Surrogate-model predictions for real and hypothetical materials.

## Cd1 Ge2 Ni1 O6 [P1, No. 1]
ML-r²SCAN results
mean electron mass: 0.30 m_e

## Cs1 Ga1 Se2 [P4/mbm, No. 127]
ML-r2SCAN+rVV10 results
mean electron mass: 0.43 m_e

## I1 S1 Sb1 Sn1 Te1 [R-3m, No. 166]
ML-r2SCAN+rVV10 results
mean electron mass: 0.220 m_e

## Cs2 F7 Ta1 [C2/c, No. 15]
ML-r²SCAN results
mean electron mass: 26.0 m_e

## Br3 Ca1 Cl1 K2 [R3m, No. 160]
ML-r2SCAN+rVV10 results
mean electron mass: 0.43 m_e

## C6H8ClN3O5 [P-1]
ML-r2SCAN+rVV10 results
mean electron mass: 7.2 m_e

## O7 Sn4 [P1, No. 1]
ML-r2SCAN+U results
mean electron mass: 0.59 m_e

## Fr2 Li1 P1 S4 [C2/c, No. 15]
ML-r2SCAN+rVV10 results
mean electron mass: 0.84 m_e